Estimates, from a fitted model

For each compound: ML-estimated thermal conductivity [W/(m K)]; ML-estimated formation enthalpy [eV/atom]; ML-estimated bulk modulus [GPa]; ML-estimated volume per atom [Å^3]
FeAg2SnSe4 (I222) is 0.66 -0.31 45.5 25.7
Hf0.99Co0.01N1.33 is 4.6 -1.78 231 10.83
ScDySO is 14 -2.76 123 16.08
HfSn0.092Ge0.828Te is 12 -0.81 95 21.8
FeSeF is 3.9 -1.34 54 16.41
ZnBr is 3.2 -0.95 18.8 27.4
KAgTe (Pnma) is 0.8 -0.71 26.0 30.4
Eu2Ge2O7 (C2/m) is 4.7 -2.71 117 13.89
GaSn2Se4 is 0.9 -0.51 27.7 27.0
Rb3VSe4 is 0.73 -1.16 16.8 34.4
Sm2CdSe4 is 1.7 -1.70 61 28.6
LiRh2S4 is 4.9 -0.73 90 17.08
Mo0.32Pd0.68 is 45 -0.09 227 14.65
Sr4HoB3O10 is 1.6 -3.25 80 13.54
MnS4 is 2.8 -0.46 37.3 21.0
As8Se9 is 1.3 -0.12 14.0 26.7
Ho3Al5O12 is 9 -3.67 190 10.75
LiCdTe2 is 1.8 -0.67 28.9 29.7
Cs6Bi5TeI13Br6 is 0.20 -1.04 13.6 43.6
Li3.96Mg0.04P2O7 is 2.5 -2.68 53 10.70
iron(III) selenide (Fe2Se3) is 3.0 -0.35 34.4 18.20
GaGeTe3 is 1.0 -0.27 35.1 29.8
TeNi2P2 is 19 -0.38 71 16.25
Ba6ZrO8 (Fm-3m) is 1.2 -3.11 80 20.1
Eu3HfSb5 is 3.7 -1.01 50.1 28.4
Sc3Ga5O12 is 8 -2.90 191 10.70
Cd0.58Zn0.42Te is 2.4 -0.53 44.1 31.0
LiBr0.73Cl0.27 is 1.4 -1.90 28.4 20.0
BaAg2SiSe4 is 0.47 -0.90 42.3 25.8
Cu0.75Ag0.2In0.4Ga0.6Te2 is 1.9 -0.34 44.9 28.6
P2PdS6 is 8 -0.31 18.4 22.2
Cu3NbS2.74Se1.26 is 2.9 -0.68 43.6 20.9